Machine-learning estimates, not calculations

## CoGa<sub>3</sub>(111)/Sr(0001) interface
ML-predicted r²SCAN+rVV10 results
work of separation: 1.98 J m-2

## LaTe(100)/PbS(100) interface
ML-predicted r²SCAN+rVV10 results
remark: this method failed a lab check: work of separation
work of separation: 0.97 J m-2

## P63/mmc Hf(0001) on Pm-3m KMgH3(110)
ML-predicted r²SCAN+rVV10 results
remark: this method failed a lab check: work of separation
work of separation: 1.98 J m-2

## Hf<sub>5</sub>Ge<sub>3</sub>(0001)/V<sub>2</sub>AlC(0001) interface
ML-predicted r²SCAN+rVV10 results
work of separation: 4.33 J m-2

## P63/mcm Sc5Ge3(0001) on P-3m1 AgScSe2(0001)
ML-predicted r²SCAN+rVV10 results
remark: this method failed a lab check: work of separation
work of separation: 2.49 J m-2

## Nb<sub>5</sub>Te<sub>4</sub>(110)/hexagonal Si<sub>3</sub>N<sub>4</sub>(10-10) interface
ML-predicted r²SCAN+rVV10 results
remark: this method failed a lab check: work of separation
work of separation: 1.07 J m-2

## CdSnAs<sub>2</sub>(110)/CaO(100) interface
ML-predicted r²SCAN+rVV10 results
work of separation: 0.44 J m-2

## Xe(111)/SiGe(110) interface
ML-predicted r²SCAN+rVV10 results
work of separation: 0.16 J m-2

## P4/mmm MnPt(110) on Pm-3m TbZn(111)
ML-predicted r²SCAN+rVV10 results
work of separation: 3.37 J m-2

## CdCN<sub>2</sub>(01-12)/NaCl(100) interface
ML-predicted r²SCAN+rVV10 results
work of separation: 0.33 J m-2

## Aem2 Bi2TeO5(100) on I41/a BaMoO4(001)
ML-predicted r²SCAN+rVV10 results
work of separation: 0.53 J m-2

## cubic La(100)/Sr<sub>2</sub>Nb<sub>5</sub>O<sub>9</sub>(001) interface
ML-predicted r²SCAN+rVV10 results
work of separation: 1.98 J m-2